{"formula": "Sc6HN5", "sg": "C2/m", "xc": "ML-r2SCAN meta-GGA", "r2SCAN plasma frequency [eV]": 3.42}
{"formula": "La2Pd6GeB", "sg": "R-3m", "xc": "ML-r2SCAN meta-GGA", "plasma frequency ωp [eV]": 3.08}
{"formula": "Hf4P3Zn", "sg": "C2/m", "xc": "ML-r2SCAN meta-GGA", "plasma frequency ωp [eV]": 3.01}
{"formula": "Al2As3Mn", "sg": "R3m", "xc": "ML-r2SCAN meta-GGA", "r2SCAN plasma frequency [eV]": 2.60}
{"formula": "Ti3ReRh2", "sg": "P4/mmm", "xc": "ML-r2SCAN meta-GGA", "plasma frequency ωp [eV]": 3.99}
{"formula": "GaSeSi7Zn7", "sg": "F-43m", "xc": "ML-r2SCAN meta-GGA", "plasma frequency ωp [eV]": 3.52}
{"formula": "Be3N4Nb2", "sg": "I4mm", "xc": "ML-r2SCAN meta-GGA", "plasma frequency ωp [eV]": 2.86}
{"formula": "Mn4Ni15Sn", "sg": "P4/mmm", "xc": "ML-r2SCAN meta-GGA", "plasma frequency ωp [eV]": 4.57}
{"formula": "O3Zn9Zr", "sg": "C2/m", "xc": "ML-r2SCAN meta-GGA", "plasma frequency ωp [eV]": 4.01}
{"formula": "ScSnY", "sg": "P4/nmm", "xc": "ML-r2SCAN meta-GGA", "plasma frequency ωp [eV]": 2.11}
{"formula": "Ba6CuMg16Nb", "sg": "Pm", "xc": "ML-r2SCAN meta-GGA", "plasma frequency ωp [eV]": 1.92}
{"formula": "Ag2Au4Ca4Ru", "sg": "P1", "xc": "ML-r2SCAN meta-GGA", "plasma frequency ωp [eV]": 2.85}
{"formula": "Mg2IrAl3", "sg": "R-3m", "xc": "ML-r2SCAN, from the Fermi surface", "average plasma frequency [eV]": 4.98}
{"formula": "Ag6AlGe3Pt5", "sg": "Cm", "xc": "ML-r2SCAN meta-GGA", "plasma frequency ωp [eV]": 4.39}
{"formula": "Au6CaZn6", "sg": "P6/mmm", "xc": "ML-r2SCAN meta-GGA", "plasma frequency ωp [eV]": 5.68}
{"formula": "Y2In", "sg": "Pnma", "xc": "ML-r2SCAN meta-GGA", "plasma frequency ωp [eV]": 1.94}
{"formula": "MnCo5Pd2", "sg": "I4/mmm", "xc": "ML-r2SCAN meta-GGA", "plasma frequency ωp [eV]": 5.65}
{"formula": "Si2Ni2TeSe", "sg": "Cmcm", "xc": "ML-r2SCAN+rVV10", "plasma frequency ωp [eV]": 2.69}
{"formula": "Co6GaGe", "sg": "Pn-3m", "xc": "ML-r2SCAN meta-GGA", "plasma frequency ωp [eV]": 5.66}
{"formula": "MnPd6Zn5", "sg": "Cmmm", "xc": "ML-r2SCAN meta-GGA", "plasma frequency ωp [eV]": 4.56}
{"formula": "Pd5SiSr2", "sg": "Cmcm", "xc": "ML-r2SCAN meta-GGA", "plasma frequency ωp [eV]": 2.97}
{"formula": "As8Te3", "sg": "R-3m", "xc": "ML-r2SCAN meta-GGA", "plasma frequency ωp [eV]": 1.52}
{"formula": "Eu4O10Sr", "sg": "I4/mmm", "xc": "ML-r2SCAN meta-GGA", "plasma frequency ωp [eV]": 1.23}
{"formula": "La2MgSn", "sg": "Fm-3m", "xc": "ML-r2SCAN meta-GGA", "plasma frequency ωp [eV]": 3.02}